Neural-network predictions (not first-principles results):

Calculations on CaLa2Ir [R-3m, rhombohedral] with ML-r2SCAN yield an rms electron group velocity at EF of 3.8 ×10⁵ m/s.